Output of a DFT surrogate for possibly hypothetical materials

Ti2CrFe in P4/mmm | ML-r2SCAN | μ0M: 0.292 T
Ti6Mn12Al7Co7Ru8 in P-6m2 | ML-r2SCAN | μ0M: 0.096 T
CoRhAl2 in Fm-3m | ML-r2SCAN | μ0M: 0.002 T
CsNiPu2Te4 in P-4m2 | ML-r2SCAN | μ0M: 0.348 T